Surrogate-model predictions for known or invented materials

a Si4 Ta1 Ti1(001) slab (space group Amm2) was studied in ML-r²SCAN, where its surface energy σ equals 2.09 J m⁻².
Within ML-HSE06+SOC, Si0.46875Ge0.53125/Cd0.5Mg0.5S on Ge(001) (remark: this method failed a lab check) is found to have a conduction-band offset (Cd0.5Mg0.5S minus Si0.46875Ge0.53125) of 0.04 eV.
Cl on O's site in MgV2O6 (space group C2/m) (in the growth that favours it most) was studied in ML-r2SCAN with HSE06 band edges (remark: further charges may be stable), where its defect formation enthalpy with the Fermi energy at midgap equals 0.63 eV.
Ir1 Ni1 Ta4 (space group Cmm2) was studied in ML-r²SCAN, where its bulk modulus equals 250 GPa.
Al1 Li1 P2 Se6 (space group C2) was studied in ML-r2SCAN+rVV10, where its electron band mass equals 0.44 m_e.
non-crystalline P0.87Ti0.13O2.435 was studied in ML-r2SCAN+rVV10 (remark: a learned potential made the glass), where its density equals 2.72 g cm⁻³.
Within ML-r²SCAN, Ti1 V3 Zn6 Zr2 (space group P63/mmc) is found to have a bulk modulus of 115 GPa.
Within ML-r2SCAN+rVV10, Bi2 Ca2 O1 Sr2 (space group P1) is found to have a bulk modulus of 42.9 GPa.
In4Se3(100) (Pnnm) on PtAs2(100) (Pa-3) was studied in ML-r2SCAN+rVV10 with HSE06 band edges, where its valence-band offset (In4Se3 minus PtAs2) equals 0.04 eV.
Within ML-HSE06+SOC, an InGaSb (In fraction 0.4375)/In0.0625Al0.9375As0.25Sb0.75 heterostructure, strained to In0.75Al0.25As (001) (remark: this method failed a lab check) is found to have a conduction-band offset (In0.0625Al0.9375As0.25Sb0.75 minus In0.4375Ga0.5625Sb) of 0.31 eV.
Within ML-HSE, Bi1 O6 Sc3 (space group Pc) is found to have an electronic dielectric constant of 4.75.
Al0.0625Ga0.9375As0.75P0.25/Si0.78125Ge0.21875 on Ge(110) was studied in ML-HSE06+SOC (remark: this method failed a lab check), where its conduction-band offset (Si0.78125Ge0.21875 minus Al0.0625Ga0.9375As0.75P0.25) equals -0.42 eV.
amorphous Hf44Si29N27 oxynitride with 50% N was studied in ML-r²SCAN (remark: a learned potential made the glass), where its static dielectric constant equals 17.0.
Si migration by the interstitial mechanism in MgSi2 (space group P6222) (path: the easiest) was studied in ML-r2SCAN on a learned potential's paths, where its migration barrier E_m equals 0.27 eV.
an As2 C2 Hf3(01-13) slab (space group P-3m1) was studied in ML-r²SCAN, where its ΔE_F* (r2SCAN) equals -1.99 eV.
A neutral missing N atom (v_N) in HfN2 (hafnium dinitride) (space group Pnnm) (N-rich conditions) was studied in ML-r²SCAN, where its formation energy equals 0.40 eV.